Machine-learning estimates, not calculations

Crystal, Functional, Remark, Result
1:2 ordered perovskite Ba3MgNb2O9 (11-20)/cubic C (110) interface, ML-r2SCAN+rVV10, -, ideal work of separation (W_sep) 1.7 J/m2
Pm-3m CuAu3(111) on Pm-3m YPt3(111), ML-r2SCAN+rVV10, -, ideal work of separation (W_sep) 3.3 J/m2
cotunnite-type BaH2 (001)/cubic Tl2PtCl6 (111) interface, ML-r2SCAN+rVV10, -, ideal work of separation (W_sep) 0.6 J/m2
hexagonal Re (0001)/rosiaite-type PbSb2O6 (10-11) interface, ML-r2SCAN+rVV10, this method failed a lab check: work of separation, ideal work of separation (W_sep) 2.2 J/m2
TiAl3-type NbGa3 (101)/orthorhombic LaOS (110) interface, ML-r2SCAN+rVV10, this method failed a lab check: work of separation, ideal work of separation (W_sep) 1.8 J/m2
hexagonal MgTe (10-10)/rhombohedral ScBO3 (10-14) interface, ML-r2SCAN+rVV10, -, ideal work of separation (W_sep) 0.9 J/m2
Pt(111) on TiB(101) (FeB structure), ML-r2SCAN+rVV10, "this method has passed no lab check, and failed one on pairs that react", separation work 4.5 J/m2
Im-3m Na(110) on Fm-3m CoSi2(110), ML-r2SCAN+rVV10, -, ideal work of separation (W_sep) 1.6 J/m2
cubic TiRu (110)/tetragonal Cu2ZnGeSe4 (101) interface, ML-r2SCAN+rVV10, this method failed a lab check: work of separation, ideal work of separation (W_sep) 2.7 J/m2
cubic MgPd (111)/cubic GaAs (110) interface, ML-r2SCAN+rVV10, this method failed a lab check: work of separation, ideal work of separation (W_sep) 1.6 J/m2
tetragonal W2B (001)/orthorhombic perovskite BaTiO3 (010) interface, ML-r2SCAN+rVV10, this method failed a lab check: work of separation, ideal work of separation (W_sep) 2 J/m2
Pm-3m RbAu(100) on Pnma SrSnO3(010), ML-r2SCAN+rVV10, -, ideal work of separation (W_sep) 1.2 J/m2
tetragonal AlGaAs2 (100) [zincblende (110)]/SiC (110) [F-43m] interface, ML-r2SCAN+rVV10, -, ideal work of separation (W_sep) 1.8 J/m2
hexagonal Ru (0001)/cubic LaRu2 (110) interface, ML-r2SCAN+rVV10, -, ideal work of separation (W_sep) 4.1 J/m2
tetragonal W2B (001)/orthorhombic perovskite BaTiO3 (100) interface, ML-r2SCAN+rVV10, this method failed a lab check: work of separation, ideal work of separation (W_sep) 4 J/m2
cubic SnTe (111)/cubic ZnTe (111)B interface, ML-r2SCAN+rVV10, -, ideal work of separation (W_sep) 0.6 J/m2